- α-FeSi₂ on β-Ga₂O₃(010): ML-r2SCAN with HSE06 band edges (remark: this method failed a lab check) electron barrier 0.30 eV
- PtZn on α-Ga₂O₃(0001): ML-r2SCAN with HSE06 band edges (remark: this method failed a lab check) electron barrier 1.32 eV
- Y₂C on BP(110): ML-r2SCAN with HSE06 band edges (remark: this method failed a lab check) electron barrier 1.30 eV
- LaSn₃ on 6H-SiC(0001): ML-r2SCAN with HSE06 band edges (remark: this method failed a lab check) electron barrier 1.05 eV
- TiIr on 3C-SiC(001): ML-r2SCAN with HSE06 band edges (remark: this method failed a lab check) electron barrier 0.48 eV
- Zr₃Ga₂ on 6H-SiC(0001): ML-r2SCAN with HSE06 band edges (remark: this method failed a lab check) electron barrier 0.68 eV
- Re on Ge(001): ML-r2SCAN with HSE06 band edges (remark: this method failed a lab check) electron barrier 0.59 eV
- NbCrN on AlGaN₂(0001): ML-r2SCAN with HSE06 band edges (remark: this method failed a lab check) electron barrier 1.41 eV